Q: What does ML-r2SCAN+rVV10 give for amorphous Si₂₈.₃Zn₇.₅O₆₄.₂ (remark: a learned potential made the glass)?
A: The ΔEf is -2.73 eV per atom.

Task: estimate the ML-r2SCAN+rVV10 result for amorphous germanium-arsenic-tellurium (14 at.% Ge, 10 at.% As and 76 at.% Te) (remark: a learned potential made the glass).
Answer: ΔEf 0.09 eV per atom

Q: What does ML-r2SCAN+rVV10 give for amorphous Si₃₇.₉Al₃.₇O₁₂.₃N₄₆.₁ (remark: a learned potential made the glass)?
A: The ΔEf is -1.43 eV per atom.

Q: What does ML-r2SCAN+rVV10 give for amorphous H59Mn41 at 2.073 g/cm³ (remark: a learned potential made the glass)?
A: The ΔEf is 0.05 eV per atom.

Q: What does ML-r2SCAN+rVV10 give for amorphous Si85Y9Al6 oxynitride with 40% N (remark: a learned potential made the glass)?
A: The ΔEf is -2.21 eV per atom.

Task: estimate the ML-r2SCAN+rVV10 result for amorphous La₃₆Y₄O₆₀ (remark: a learned potential made the glass).
Answer: ΔEf -3.66 eV per atom

Task: estimate the ML-r2SCAN+rVV10 result for amorphous P₁₉.₃Al₁₁.₁Zn₂.₃O₆₇.₃ (remark: a learned potential made the glass).
Answer: ΔEf -2.65 eV per atom

Task: estimate the ML-r2SCAN+rVV10 result for amorphous Ba₁₄.₅Ta₁₁.₆Hf₁₀.₁O₆₃.₈ (remark: a learned potential made the glass).
Answer: ΔEf -3.38 eV per atom

Q: What does ML-r2SCAN+rVV10 give for amorphous Hf₁₉.₅Ti₁₁.₉Ta₁.₇O₆₆.₉ (remark: a learned potential made the glass)?
A: The ΔEf is -3.54 eV per atom.

Q: What does ML-r2SCAN+rVV10 give for amorphous Hf₂₄.₇Al₅.₅Zr₄.₁O₆₅.₈ (remark: a learned potential made the glass)?
A: The ΔEf is -3.65 eV per atom.

Q: What does ML-r2SCAN+rVV10 give for amorphous Zr55Mo26Hf19 oxide (remark: a learned potential made the glass)?
A: The ΔEf is -3.26 eV per atom.

Task: estimate the ML-r2SCAN+rVV10 result for amorphous In₂₆.₈Sn₇.₉Ti₃O₆₂.₂ (remark: a learned potential made the glass).
Answer: ΔEf -1.91 eV per atom

Task: estimate the ML-r2SCAN+rVV10 result for amorphous aluminum-germanium-antimony (60 at.% Al, 22 at.% Ge and 18 at.% Sb) (remark: a learned potential made the glass).
Answer: ΔEf 0.06 eV per atom

Q: What does ML-r2SCAN+rVV10 give for amorphous La84Ta16 oxide (remark: a learned potential made the glass)?
A: The ΔEf is -3.63 eV per atom.

Q: What does ML-r2SCAN meta-GGA give for iron-molybdenum-copper-boron glass (61 at.% Fe, 22 at.% Mo, 7 at.% Cu and 10 at.% B) (remark: a learned potential made the glass)?
A: The ΔEf is 0.19 eV per atom.

Q: What does ML-r2SCAN meta-GGA give for iron-chromium-boron glass (58 at.% Fe, 12 at.% Cr and 30 at.% B) (remark: a learned potential made the glass)?
A: The ΔEf is 0.03 eV per atom.

Task: estimate the ML-r2SCAN+rVV10 result for amorphous gallium-germanium-tellurium-selenium (45 at.% Ga, 17 at.% Ge, 25 at.% Te and 13 at.% Se) (remark: a learned potential made the glass).
Answer: ΔEf -0.21 eV per atom

Q: What does ML-r2SCAN+rVV10 give for amorphous Si66La27B7 oxide (remark: a learned potential made the glass)?
A: The ΔEf is -3.18 eV per atom.

Q: What does ML-r2SCAN+rVV10 give for amorphous Si₁₇Al₁₃.₂Hf₁₂.₃O₁₆.₁N₄₁.₄ (remark: a learned potential made the glass)?
A: The ΔEf is -1.85 eV per atom.

Q: What does ML-r2SCAN+rVV10 give for amorphous W₁₆.₁Ge₉.₁Ca₄.₁O₇₀.₇ (remark: a learned potential made the glass)?
A: The ΔEf is -2.21 eV per atom.

Task: estimate the ML-r2SCAN+rVV10 result for amorphous Nb₁₇.₅Hf₆.₈Si₄.₆In₁.₈O₆₉.₃ (remark: a learned potential made the glass).
Answer: ΔEf -2.99 eV per atom

Q: What does ML-r2SCAN+rVV10 give for amorphous Al83Ni17 oxide (remark: a learned potential made the glass)?
A: The ΔEf is -3.03 eV per atom.

Task: estimate the ML-r2SCAN+rVV10 result for amorphous Hf₃₁.₄B₂.₄O₆₆.₃ (remark: a learned potential made the glass).
Answer: ΔEf -3.66 eV per atom

Q: What does ML-r2SCAN+rVV10 give for amorphous Ge₂₅.₇Zn₁₁.₅O₆₂.₈ (remark: a learned potential made the glass)?
A: The ΔEf is -1.69 eV per atom.

Task: estimate the ML-r2SCAN+rVV10 result for amorphous Y₂₆.₈Si₁₁.₆Mg₇.₉O₁₈.₈N₃₄.₉ (remark: a learned potential made the glass).
Answer: ΔEf -2.19 eV per atom

Task: estimate the ML-r2SCAN+rVV10 result for amorphous Zr₂₁.₃Al₉.₈Hf₃.₈O₆₅ (remark: a learned potential made the glass).
Answer: ΔEf -3.56 eV per atom

Q: What does ML-r2SCAN+rVV10 give for amorphous palladium-silicon-carbon (17 at.% Pd, 73 at.% Si and 10 at.% C, 2.502 g/cm3) (remark: a learned potential made the glass)?
A: The ΔEf is 0.12 eV per atom.

Task: estimate the ML-r2SCAN+rVV10 result for amorphous Ga₂₄.₃Sn₈.₇W₃.₃O₆₃.₇ (remark: a learned potential made the glass).
Answer: ΔEf -1.95 eV per atom

Task: estimate the ML-r2SCAN+rVV10 result for amorphous Si14Ge9Te77 (remark: a learned potential made the glass).
Answer: ΔEf 0.06 eV per atom

Task: estimate the ML-r2SCAN+rVV10 result for amorphous Si51N36C13 at 2.555 g/cm³ (remark: a learned potential made the glass).
Answer: ΔEf -0.51 eV per atom

Q: What does ML-r2SCAN+rVV10 give for amorphous Ta₁₅.₈Bi₉.₈Al₈.₁O₆₆.₃ (remark: a learned potential made the glass)?
A: The ΔEf is -2.68 eV per atom.

Task: estimate the ML-r2SCAN+rVV10 result for amorphous Hf65Ga15S12Nb8 oxide (remark: a learned potential made the glass).
Answer: ΔEf -3.23 eV per atom